Machine-learning estimates for real and hypothetical materials (not first-principles results):

With ML-DFT-r2SCAN, we obtain for Ti₃Mn₃C in Fd-3m, No. 227 a largest atomic moment of 2.82 μB. Calculations on Ni2Pd11Sb2 in C2/m with ML-DFT-r2SCAN yield a largest atomic moment of 1.16 μB. Calculations on Y2Mg2RuAg4Zn3 in Pm with ML-DFT-r2SCAN yield a largest atomic moment of 0.47 μB. With ML-DFT-r2SCAN, we obtain for SnCr2Ge in Fm-3m a largest atomic moment of 3.52 μB.